Surrogate-model predictions

rhombohedral bismuth(0001)/cubic boron phosphide (110) interface by ML-estimated r²SCAN+rVV10 (remark: this method failed a lab check: work of separation) -> work of separation 0.49 J/m²
Os(0001) on Ta2C(0001) (anti-CdI2 structure) by ML-estimated r²SCAN+rVV10 (remark: this method has passed no lab check, and failed one on pairs that react) -> work of separation 6.26 J/m²
tetragonal CuAu(001)/rhombohedral Zr$_3$O(0001) interface by ML-estimated r²SCAN+rVV10 -> work of separation 4.02 J/m²
hexagonal hafnium(10-10)/cubic MgAg(100) interface by ML-estimated r²SCAN+rVV10 -> work of separation 2.78 J/m²
tetragonal Gd$_2$BiO$_2$(001)/cubic germanium(100) interface by ML-estimated r²SCAN+rVV10 (remark: this method failed a lab check: work of separation) -> work of separation 2.57 J/m²
cubic niobium(110)/orthorhombic tantalum monoboride (111) interface by ML-estimated r²SCAN+rVV10 -> work of separation 4.81 J/m²
Al(001) on LiCl(001) (rock salt structure) by ML-estimated r²SCAN+rVV10 (remark: this method failed a lab check: a work of adhesion's change between two substrates) -> work of separation 0.24 J/m²
Pm-3m YB6(111) on Pnma LaInO3(110) by ML-estimated r²SCAN+rVV10 (remark: this method failed a lab check: work of separation) -> work of separation 1.95 J/m²